Estimates for ideal, clean interfaces

1. Nb3Se4(10-10)/potassium tetrachloroplatinate (001) interface: estimated r2SCAN+rVV10 (remark: this method failed a lab check: work of separation) interfacial work of separation 0.8 J m⁻²
2. palladium(110)/ZrNi3(10-10) interface: estimated r2SCAN+rVV10 interfacial work of separation 4.3 J m⁻²
3. gold(111)/sodium oxide (111) interface: estimated r2SCAN+rVV10 (remark: this method failed a lab check: work of separation) interfacial work of separation 0.7 J m⁻²
4. magnesium bromide (0001)/boron arsenide (111)A interface: estimated r2SCAN+rVV10 interfacial work of separation 0.2 J m⁻²
5. R-3m LiPb(10-11) on Pm-3m LaPb3(100): estimated r2SCAN+rVV10 interfacial work of separation 1.4 J m⁻²
6. CoPt(101)/Pd5B2(201) interface: estimated r2SCAN+rVV10 interfacial work of separation 3.3 J m⁻²
7. hexagonal niobium nitride (10-10)/cubic cadmium selenide (110) interface: estimated r2SCAN+rVV10 (remark: this method failed a lab check: work of separation) interfacial work of separation 0.6 J m⁻²
8. cubic strontium zirconate (100)/Sr4As2O(001) interface: estimated r2SCAN+rVV10 interfacial work of separation 1.3 J m⁻²
9. P63/mmc Nb4AlC3(0001) on P3221 SiO2(10-10): estimated r2SCAN+rVV10 (remark: this method failed a lab check: work of separation) interfacial work of separation 3.2 J m⁻²
10. vanadium aluminum carbide (0001)/calcium(100) interface: estimated r2SCAN+rVV10 interfacial work of separation 2.1 J m⁻²
11. film of palladium(001) on MoSi-terminated trimolybdenum silicide (001) (A15 type): estimated r2SCAN+rVV10 (remark: this method has passed no lab check, and failed one on pairs that react) interfacial work of separation 4.4 J m⁻²
12. niobium(111)/Pt2Si3(10-10) interface: estimated r2SCAN+rVV10 interfacial work of separation 4.4 J m⁻²
13. Fm-3m Al(100) on P63/m Nb3S4(10-10): estimated r2SCAN+rVV10 interfacial work of separation 1.7 J m⁻²
14. copper(II) sulfide (0001)/indium(001) interface: estimated r2SCAN+rVV10 interfacial work of separation 1 J m⁻²
15. Pm-3m LaMg(110) on P4/mmm NbIr(101): estimated r2SCAN+rVV10 interfacial work of separation 2.9 J m⁻²
16. film of iridium(111) on yttrium diboride (10−11) (aluminium diboride type): estimated r2SCAN+rVV10 (remark: this method has passed no lab check, and failed one on pairs that react) interfacial work of separation 4.2 J m⁻²
17. gold(100)/ScRh3(100) interface: estimated r2SCAN+rVV10 interfacial work of separation 3.5 J m⁻²
18. yttrium sesquicarbide (100)/bismuth indate (110) interface: estimated r2SCAN+rVV10 (remark: this method failed a lab check: work of separation) interfacial work of separation 2.1 J m⁻²
19. Pm-3m FeCo(110) on Immm Sr2PdO3(001): estimated r2SCAN+rVV10 (remark: this method failed a lab check: work of separation) interfacial work of separation 0.9 J m⁻²
20. BST50(100) [perovskite (110)]/bismuth metasilicate (100) interface: estimated r2SCAN+rVV10 interfacial work of separation 1.3 J m⁻²
21. film of osmium(0001) on TiAl-terminated Ti3AlN(001) (antiperovskite type): estimated r2SCAN+rVV10 (remark: this method has passed no lab check, and failed one on pairs that react) interfacial work of separation 4.8 J m⁻²
22. film of Cu3Au(111) on hafnium silicate (100) (zircon type): estimated r2SCAN+rVV10 (remark: this method failed a lab check: a work of adhesion's change between two substrates) interfacial work of separation 0.8 J m⁻²
23. molybdenum(111)/strontium nitride bromide (10-14) interface: estimated r2SCAN+rVV10 (remark: this method failed a lab check: work of separation) interfacial work of separation 1.8 J m⁻²
24. praseodymium dihydride (110)/neodymium aluminate (01-12) interface: estimated r2SCAN+rVV10 (remark: this method failed a lab check: work of separation) interfacial work of separation 1.5 J m⁻²
25. tungsten carbide (10-10)/aluminum antimonide (110) interface: estimated r2SCAN+rVV10 (remark: this method failed a lab check: work of separation) interfacial work of separation 1.7 J m⁻²
26. InGaO3(0001)/Ca4Bi2O(001) interface: estimated r2SCAN+rVV10 interfacial work of separation 1 J m⁻²
27. P3121 IrGe4(0001) on P63/mmc Sc2O2S(0001): estimated r2SCAN+rVV10 (remark: this method failed a lab check: work of separation) interfacial work of separation 0.9 J m⁻²
28. LaMg3(111)/rhodium(111) interface: estimated r2SCAN+rVV10 interfacial work of separation 3.8 J m⁻²
29. tantalum triselenide (10-1)/TmIn3(100) interface: estimated r2SCAN+rVV10 interfacial work of separation 1.2 J m⁻²
30. CuAl(11-2)/copper zinc germanium sulfide (110) interface: estimated r2SCAN+rVV10 (remark: this method failed a lab check: work of separation) interfacial work of separation 1.2 J m⁻²
31. dysprosium dihydride (110)/lanthanum oxyselenide (0001) interface: estimated r2SCAN+rVV10 (remark: this method failed a lab check: work of separation) interfacial work of separation 0.9 J m⁻²
32. film of iridium(111) on molybdenum trioxide (100) (molybdite type): estimated r2SCAN+rVV10 (remark: this method failed a lab check: a work of adhesion's change between two substrates) interfacial work of separation 1 J m⁻²